# Approximate values from a learned model for real and hypothetical materials (not simulated directly)

formula  symmetry  system  functional  remark  transition level above valence band (+1/0) [eV]
monoclinic Ag2FO3P  C2/c, no. 15  carbon substituting for oxygen  ML-DD-RSH-CAM  further charges may be stable  1.5